| crystal | space group | theory | vibrational Helmholtz energy A_vib at 200 K [meV per atom] |
|---|---|---|---|
| SeSbOF9 | P2_1/c, monoclinic | ML-r²SCAN+rVV10 | 45.2 |
| Sr2GeSe2S2 | P2_1/m, monoclinic | ML-r²SCAN+rVV10 | 0.6 |
| TeC7SF7 | P2_1/m, monoclinic | ML-r²SCAN+rVV10 | 89.4 |
| Na3K2I3O10 | C2/c, monoclinic | ML-r2SCAN | 34.8 |